{"formula": "Li₃NSeO₃", "sg": "R3c", "case": "interstitial Li", "xc": "ML-r²SCAN with HSE06 band edges", "remark": "further charges may be stable", "(+1/0) thermodynamic transition level above the valence band edge [eV]": 3.96}
{"formula": "NiSb on SiGe(110)", "xc": "ML-r²SCAN", "areal energy density of the interface [J/m²]": 0.69}
{"formula": "(010) InRbO₂ surface", "sg": "Pna2₁", "xc": "ML-r²SCAN", "surface energy γ [J/m²]": 0.79}
{"formula": "HgTe", "sg": "P63mc", "case": "interstitial Hg", "xc": "ML-HSE", "remark": "further charges may be stable", "(+1/0) thermodynamic transition level above the valence band edge [eV]": 0.19}
{"formula": "PdAl2Se4", "sg": "P4/mcc", "xc": "ML-r²SCAN+rVV10", "formation energy [eV atom⁻¹]": -0.76}
{"formula": "Mo₃Nb on a-Al₂O₃", "xc": "ML-r²SCAN", "remark": "a learned potential made the glass; this method failed a lab check", "effective work function (EWF) [eV]": 3.95}
{"formula": "Zr3IrN", "sg": "Cmcm", "xc": "ML-r²SCAN+rVV10", "incompressibility [GPa]": 189}
{"formula": "SrLiBO₃", "sg": "P2₁/c", "case": "Li on the Sr site", "xc": "ML-HSE", "remark": "further charges may be stable", "(0/-1) thermodynamic transition level above the valence band edge [eV]": 0.73}
{"formula": "Na₂O(111) on cubic GaN(110)", "xc": "ML-r²SCAN+rVV10 with HSE06 band edges", "VBO (Na₂O relative to GaN) [eV]": -0.14}
{"formula": "GaAl₂RbGeBP₅", "sg": "P2₁", "xc": "ML-r²SCAN+rVV10", "isotopically pure average lattice thermal conductivity at room temperature (r2SCAN, BTE) [W/mK]": 6.5}
{"formula": "CaAg3V4O12", "sg": "Im-3", "xc": "ML-r²SCAN", "formation energy [eV atom⁻¹]": -2.10}
{"formula": "Nb₅Ge₃(110)/BaZrN₂(001) stack", "xc": "ML-r²SCAN+rVV10 with HSE06 band edges", "remark": "this method failed a lab check", "E_c − E_F at the interface [eV]": -0.09}
{"formula": "2L-Mg₃Pb₂O₅(OH)₄ (SG 185)", "xc": "ML-r²SCAN+rVV10", "remark": "this method failed a lab check", "interfacial work of separation [J/m²]": 0.543}
{"formula": "(100) Pt₆Pd₁₂SnIn surface", "sg": "Cm", "xc": "ML-r²SCAN", "surface energy γ [J/m²]": 1.69}
{"formula": "FeZn₄ZrHfCa₃", "sg": "I4mm", "xc": "ML-r²SCAN, quasi-harmonic to first order", "r²SCAN orientation-averaged coefficient of linear thermal expansion at room temperature [10⁻⁶/K]": 14.4}
{"formula": "GaNiCoMg", "sg": "F-43m", "xc": "ML-r²SCAN", "estimated VBM–CBM gap [eV]": 0.00}
{"formula": "Cu₂La₅Ge", "sg": "I4/mcm", "xc": "ML-r²SCAN", "shear modulus [GPa]": 12.6}
{"formula": "GaNa₃K₆Sb₄", "sg": "P6₃/mmc", "case": "Zn atom occupying a Na lattice site, in the growth limit that most favours this defect", "xc": "ML-r²SCAN+rVV10 with HSE06 band edges", "remark": "further charges may be stable", "formation energy (E_F = E_g/2) [eV]": 0.68}
{"formula": "SrMg₂Sb₂(0001) on BiGaO₃(001)", "xc": "ML-r²SCAN+rVV10 with HSE06 band edges", "VBO (SrMg₂Sb₂ relative to BiGaO₃) [eV]": 2.57}
{"formula": "Sc6As5Se", "sg": "C2/m", "case": "(10-1) surface", "xc": "ML-r²SCAN", "work function [eV]": 3.80}
{"formula": "interface of In₀.₃₁₂₅Ga₀.₆₈₇₅As₀.₇₅Sb₀.₂₅ with In₀.₄₃₇₅Al₀.₅₆₂₅As₀.₇₅P₀.₂₅ (substrate: InP(110))", "xc": "ML-HSE06 + spin-orbit coupling", "remark": "this method failed a lab check", "CBO (In₀.₄₃₇₅Al₀.₅₆₂₅As₀.₇₅P₀.₂₅ relative to In₀.₃₁₂₅Ga₀.₆₈₇₅As₀.₇₅Sb₀.₂₅) [eV]": 0.47}
{"formula": "Zr₃Mg₂N₅", "sg": "Cmmm", "xc": "ML-r²SCAN", "formation energy [eV atom⁻¹]": -1.67}
{"formula": "Rh₁₀PdGaNb₈", "sg": "R-3m", "xc": "ML-r²SCAN", "Drude plasma frequency [eV]": 3.10}
{"formula": "(11-20) SnTi₂S surface", "sg": "R3m", "xc": "ML-rev-vdW-DF2", "surface energy γ [J/m²]": 1.32}